Approximate values: calculated results with some random noise added.

When the complex formed by N on the O site and a vacant O site in indium gallium zinc oxide (P2/m, alloy with ordered site occupancy) is treated with approximate hybrid DFT (HSE06), the metastable (-1/0) defect level above the top of the valence band is about 2.4 eV.
The approximate DFT (r2SCAN) value of the Eb (> 0 is attractive) for (C_Si-F_i)⁺¹ from C_Si⁰ + F_i⁺¹ for the complex formed by C on the Si site and a F interstitial defect in zinc-blende Si0.5Ge0.5 (alloy with ordered site occupancy) (remark: C_Si–F_i(+1) can rearrange into a lower defect; C_Si(0) can rearrange into a lower defect; F_i(+1) can rearrange into a lower defect; F_i can rearrange into a lower defect) is 0.66 eV.
Modelling the In0.0625Al0.3125Ga0.625N–AlN heterointerface on a (0001) AlN substrate with approximate HSE06+SOC, one finds that the barrier height for electrons going from In0.0625Al0.3125Ga0.625N to AlN is 1.11 eV.
Density functional theory with approximate DFT (r2SCAN) puts the energy of an interstitial in GaP away from the interface, relative to the main interface site for Cl in an interfacial interstitial site of the GaP/Si(001) heterostructure (sheet concentration of 1.69×10¹⁴ atoms/cm²) at 0.70 eV.
The approximate r2SCAN (VASP, relaxed) result for the ΔSBH for electrons of the Si/amorphous Ti0.50Si0.50 interface (sample 23) with B in place of Si at site 1 of layer 1 (neighboring atoms: 1 Ti and 4 Si) is 0.1 eV.
With exchange and correlation described by approximate r2SCAN+rVV10 with HSE06 band edges, the barrier height for holes going from ZrSSe to PtSTe for a vertical PtSTe/ZrSSe heterostructure of monolayers (remark: unreliable, as it has next to no gap; this method failed a lab check: barrier for holes) is about -1.38 eV.
